Estimates, from a fitted model

Columns: ML-estimated Poisson's ratio ν; ML-estimated formation enthalpy [eV/atom]; ML-estimated atomic volume [Å³]
monoclinic Hf3Rb4Te16 (C2/c) | 0.27 -0.78 36
ZnTiCu2Sb2 | 0.28 -0.30 18.1
cubic Sc0.01Fe2.82O4 (Fd-3m) | 0.33 -1.7 10.3
Na2Ge3H27N8 | 0.27 -0.21 10.1
ErNaF4 | 0.30 -4.0 12.6
Sn7Os4 | 0.28 -0.01 19.7
tetragonal Pr3Zn2B2N2.85O0.15 (I4/mmm) | 0.26 -1.2 14.9
Zr2MnNiSb2 | 0.26 -0.74 19.5
SnCuY3Te7 | 0.28 -1.1 30
Sc3TlN | 0.19 -1.2 17.5
C9H6Br3O | 0.33 -0.04 13.4
CeInTe3 | 0.29 -1.1 33
La0.8Gd1.2O3 | 0.31 -3.8 15.6
KHoH4 | 0.22 -0.50 14.5
Mg0.97Mn0.03H2O2 | 0.17 -1.9 8.2
I2O7 | 0.21 -0.14 14.4